Values estimated by a neural network:

Crystal	Space group	Case	Functional	Remark	Result
amorphous Si0.49Ga0.22Sr0.17Li0.12O1.54	-	-	ML-r2SCAN+rVV10	a learned potential made the glass	material density 3.26 g/cm3
Sc4SiS2	#65	vacancy-mediated silicon self-diffusion, path: the easiest	ML-r2SCAN on a learned potential's paths	-	migration barrier Em 2.29 eV
CaSnO3/SrZr0.25Ti0.75O3 on KNbO3(001)	-	-	an ML model of a dielectric-dependent hybrid with spin–orbit coupling	this method failed a lab check	CBM of the second layer relative to the first layer -0.31 eV
C6H2K2N2O4	#62	-	ML-r2SCAN+rVV10	-	effective hole mass 9.6 m₀
CuIn3O6	#2	-	ML-r2SCAN+U	-	high-frequency dielectric constant 5.95
La2Pd3ZnSi4	P-4m2	-	ML-DFT-r2SCAN	-	predicted band gap 0.00 eV
amorphous Zn75In17Ag8 oxide	-	-	ML-DFT-r2SCAN	a learned potential made the glass	DC dielectric constant 13.4
RuAl (110) on a rutile-structured SnO2 (101) substrate	-	-	ML-r2SCAN+rVV10	this method failed a lab check	ideal work of separation (W_sep) 2.58 J m⁻²
In7Y7CeFrS23	#99	S_{Y}	ML-r2SCAN+rVV10 with HSE06 band edges	further charges may be stable	(−/0) charge transition level above the VBM 1.02 eV
MoCaF6	#12	-	ML-DFT-r2SCAN	without LO-TO splitting	top zone-centre optical mode 631 cm⁻¹
TiZnLa2O6	#14	-	ML-r2SCAN+rVV10	-	effective hole mass 1.64 m₀
Mo2As3OsBr5O10	#4	-	ML-r2SCAN+U+rVV10, with HSE06's ε∞	-	total (electronic + ionic) dielectric constant 7.4